Neither calculated nor measured, every value below is a machine-learned model's estimate of what the named method would find. Some random noise has been added.

Our ML-HSE06 estimate of the binding energy of the added interstitial for interstitial C attached to a cluster of four S substituted next to a vacancy in germanium (remark: all defects neutral) is 1.3 eV.
The segregation energy (energy change on moving the dopant from inside the semiconductor to its most stable interface site) for the Os/Ge(001) heterointerface hosting Te on the Ge sublattice (remark: an idealized interface), according to ML-r2SCAN, is -2.0 eV.
The entry for the Bi(0001)/tugarinovite-type MoO2(-101) boundary decorated with 1.62 ML of F (remark: this method has passed no lab check, and failed one on pairs that react) records the ML-r2SCAN+rVV10 relaxed interfacial work of separation as about 0.8 J/m².
The ML-r2SCAN work of separation (relaxed separated slabs minus the joined interface, per unit area, with the impurity on its preferred side) for W(110) deposited over S at 11.8 atoms per nm² on CaF2(111) (fluorite structure) (remark: not checked against measurements) is 0.06 J/m2.
When the first-neighbour pair formed by substitutional Sb on the As site and Te occupying one As site in InGaAs2 (P-4m2) is treated with ML-HSE06, the neutral-state binding energy is 0.1 eV.
According to ML-r2SCAN, the segregation energy (dopant energy at the best interface site minus that inside the semiconductor) for the TiC/Si(111) interface with Be on a host lattice site (remark: an idealized interface) equals -1.86 eV.
For the relaxed interfacial work of separation for the TiN(001)/La-ended La2SiO5(010) (X1 oxyorthosilicate structure) boundary decorated with P at a coverage of 0.65 ML (remark: not checked against measurements), the ML-r2SCAN value is about 0.57 J/m².
[ML-r2SCAN+rVV10] The interfacial work of separation (both surfaces relaxed, impurity retained by the one that binds it more strongly) for Be(0001)/Nb-ended NbB2(0001) (aluminium diboride structure) with B at 13.7 atoms per nm² between film and substrate (remark: this method has passed no lab check, and failed one on pairs that react) is 4.25 J/m².
Note that the ML-HSE06 pair binding energy for the 1NN complex of the Mn-on-Zn substitution with a vacancy left by a missing S atom in zinc-blende ZnS (remark: all defects neutral) is about 1.4 eV.
